Throughout this document, values are a machine-learned model's estimates of what the named functional would produce, not calculations or measurements. Some random noise has been added.

Property: binding energy E$_{b}$ (neutral pair from neutral constituents, > 0 is attractive); system: Co on In's site next to interstitial Cl in CuAu-I ordered InGaAs2 (P-4m2, an ordered alloy); ML-estimated HSE06 hybrid DFT value: 0.0 eV.
ML-estimated r2SCAN meta-GGA | Sc(0001) in contact with B-terminated ZrB2(0001) across an interface containing 4.9 atoms of fluorine per square nanometre (remark: not checked against measurements) | relaxed film-substrate work of separation | 5.85 J m⁻²
ML-estimated r2SCAN meta-GGA | the Pd(001)/tetragonal zirconia-structured ZrO2(101) interface after the addition of 4.4e14 chlorine atoms per square centimetre (remark: not checked against measurements) | relaxed film-substrate work of separation | about 0.09 J m⁻²
System: a single Be2V defect in Si-I with an extra lithium atom between lattice sites attached (remark: all defects neutral); functional: ML-estimated HSE06 hybrid DFT; binding energy of the added interstitial: about 1.6 eV.
Going by ML-estimated HSE06 hybrid DFT, the binding energy of the complex for neutral defects (positive = bound) for the tin-arsenic pair (Sn(Ti)–As(O)) in anatase (titanium(IV) oxide) should be about 0.52 eV.
At the ML-estimated HSE06 hybrid DFT level, the binding energy for neutral pair from neutral constituents (positive if bound) for a complex of an interstitial cobalt atom and antimony incorporated on the oxygen sublattice (Co_i–Sb_O) in tetragonal SrTiO3 is 2.0 eV.
For the best-site segregation energy of selenium substituting for Ge at the Ge(110) face beneath a layer of YIr2 (relaxed from COD 2310885) (remark: an idealized interface), ML-estimated r2SCAN meta-GGA yields about -2.9 eV.
What does ML-estimated HSE06 hybrid DFT give for the trap binding energy (last interstitial only, all species neutral, positive if trapped) of interstitial copper held at the dopant-decorated vacancy Bi2V in diamond cubic Si (Fd-3m)? 2.61 eV.
Applied to the zinc interstitial neighboring the fluorine interstitial in α-SnO, ML-estimated HSE06 hybrid DFT gives the Eb for neutral pair from neutral constituents (positive means attraction) as 1.1 eV.
The value we adopt for the ML-estimated HSE06 hybrid DFT association energy (isolated defects minus complex) for neutral pair from neutral constituents of a defect pair of the Pd interstitial and the Zn interstitial in zincblende SiGe (F-43m, #216, compositionally ordered alloy) is 1.0 eV.
Estimated relaxed separation work for the Bi(0001)/W-terminated W2B(001) junction incorporating zirconium at an areal density of 13.8 nm^-2 (remark: this method has passed no lab check, and failed one on pairs that react) (ML-estimated r²SCAN+rVV10): 2.9 J m⁻².
The predicted E_bind (neutral defects, positive means attraction) for a sulfur–zinc defect pair (S_{O}–Zn_{i}) in α-quartz GeO2 (P3121), using ML-estimated HSE06 hybrid DFT, is about -0.1 eV.
The E_bind (> 0 is attractive) for neutral defects for a pair made of an interstitial chromium atom and an interstitial sodium atom (Cr_i–Na_i) in zinc blende GeSi (modeled as an ordered alloy), according to ML-estimated HSE06 hybrid DFT, is about 1.2 eV.
We consider a single copper interstitial at the interface between a-Y0.8Al0.2O1.5 and Si(001) (remark: an idealized interface; a learned potential made the glass), for which the ML-estimated r2SCAN meta-GGA dopant segregation energy is about -1.0 eV.
With ML-estimated HSE06 hybrid DFT, the binding energy for neutral defects (positive means attraction) for substitutional vanadium adjacent to the nickel interstitial in α-germanium is 0.8 eV.
The ML-estimated HSE06 hybrid DFT number for the pair binding energy of ML WSe2 containing one calcium atom in place of a host W atom and the V_W defect as nearest neighbours (remark: all defects neutral) is 0.8 eV.
The ML-estimated HSE06 hybrid DFT prediction for the binding energy (positive if they attract) (between neutral defects) of the Ti_{i}–Ta_{i} pair in cubic AsGa is 1.12 eV.
With ML-estimated r2SCAN meta-GGA, the segregation energy (best interface site versus semiconductor bulk, negative values favour pile-up) for chromium at an interstitial site in the interfacial region of TiSe/Si(001) (remark: an idealized interface) is about -0.8 eV.
